{"formula": "Cu3Tb7Te12", "sg": "P31m, No. 157", "case": "tellurium on the copper site (Te(Cu))", "xc": "ML-DD-RSH-CAM", "remark": "further charges may be stable; 4f levels left out", "(+/0) charge transition level above the VBM [eV]": 0.61}
{"formula": "(211) Zn2Cu4Sc surface", "sg": "P4_2/mnm, No. 136", "xc": "ML-RPBE", "CH3 adsorption energy using the revised PBE functional of Hammer, Hansen and Nørskov [eV]": 0.67}
{"formula": "Nb2TiSi2", "sg": "P4/mbm, No. 127", "case": "neutral niobium vacancy (V(Nb)), Nb-rich", "xc": "ML-r2SCAN", "defect formation enthalpy ΔHf [eV]": 3.69}
{"formula": "(210) Zn2Ir surface", "sg": "Cmce, No. 64", "xc": "ML-r2SCAN", "surface energy γ [J/m^2]": 1.48}
{"formula": "Cu3GaAl2O6", "sg": "P1", "xc": "ML-optB86b-vdW", "ΔHf [eV atom⁻¹]": -1.95}
{"formula": "Nb–Zr–Mg–O glass (15 at.% Nb, 10.7 at.% Zr, 7.7 at.% Mg and 66.6 at.% O)", "xc": "ML-r²SCAN with HSE06's shift", "remark": "a learned potential made the glass; this method failed a lab check", "predicted Tauc band gap [eV]": 4.40}
{"formula": "(01-11) YIn2 surface", "sg": "P-3m1, No. 164", "xc": "ML-r²SCAN+rVV10", "vacuum work function [eV]": 3.98}
{"formula": "(101) Lu10Li10O19 surface", "sg": "P2, No. 3", "case": "from the bulk band edges", "xc": "ML-r2SCAN", "IP [eV]": 2.86}
{"formula": "orthorhombic InGaN2(100) [wurtzite (11-20)]/orthorhombic Sr2SnS4(100) heterointerface", "xc": "ML-r²SCAN+rVV10 with HSE06 band edges", "valence band offset Ev(InGaN2) − Ev(Sr2SnS4) [eV]": 1.25}
{"formula": "Co(0001)/rock salt-type VN(001)", "xc": "ML-r²SCAN+rVV10", "remark": "this method failed a lab check", "reversible work per unit area to separate the interface into two free surfaces [J/m^2]": 2.43}
{"formula": "NaLi3Pa4O12", "sg": "Im-3", "xc": "ML-HSE06", "predicted Eg [eV]": 4.94}
{"formula": "In5Sc4ZrLa", "sg": "F-43m, No. 216", "xc": "ML-r2SCAN", "compression modulus [GPa]": 69}